The numbers that follow are not calculations or measurements: all are machine-learned estimates of what the specified method would give. Some random noise has been added.

In this work, the pairing energy (isolated neutral defects minus neutral pair, positive if bound) for Hf on the Ti sublattice next to Ru at a site normally held by Ti in TiO2 (I41/amd) at the ML-predicted HSE06 level is about -0.1 eV.
The pairwise binding energy that ML-predicted HSE06 assigns to the 1NN complex of the B_i defect with a single Co interstitial in La2O3 (P-3m1) (remark: all defects neutral) is about 2.5 eV.
Entry for a complex of Ta on the Sn sublattice and a single Hf atom replacing Sn at nearest-neighbour separation in litharge-type SnO (remark: all defects neutral): ML-predicted HSE06 binding energy = -0.2 eV.
Question: For the H_O substitutional defect paired with F at an interstitial site at nearest-neighbour distance in zircon, ZrSiO4, what is the binding energy (cost of moving the two defects far apart, all species neutral) in ML-predicted HSE06? Answer: 2.92 eV.
Within the ML-predicted HSE06 approximation, the pairwise binding energy for a single Ti atom replacing Si next to one Ni atom in an interstitial position in SiC (F-43m) (remark: all defects neutral) takes the value 1.1 eV.
The ML-predicted HSE06 result for the binding energy of a vacancy left by a missing S atom adjacent to substitutional In on the Zn site in zinc-blende ZnS (remark: all defects neutral) is 2.1 eV.
Modelling a pair of adjacent defects in fluorite CeO2 comprising one vanadium atom in an interstitial position and interstitial Na with ML-predicted HSE06, one finds that the binding energy (energy released when two neutral defects form a neutral pair) is 1.26 eV.
Here the binding energy (energy released when two neutral defects form a neutral pair) for a complex of one As atom in place of a host N atom and an interstitial B atom at nearest-neighbour separation in wurtzite AlN is given by ML-predicted HSE06 as 1.07 eV.
ML-predicted HSE06 | a single S vacancy and Sb occupying one S site on neighbouring sites in monolayer MoS2 | association energy (energy released on pairing, with all species neutral) | 1.7 eV
For a complex of Co on the Sn sublattice and Zr substituting for Sn at nearest-neighbour separation in litharge-type SnO, the ML-predicted HSE06 complex binding energy (sum of the two neutral formation energies minus that of the neutral pair) is 0.1 eV.
The ML-predicted HSE06 pair binding energy (energy of the isolated neutral defects minus that of the neutral pair) for the nearest-neighbour configuration of substitutional H on the O site and one W atom in place of a host Zr atom in zircon, ZrSiO4 is about 0.3 eV.
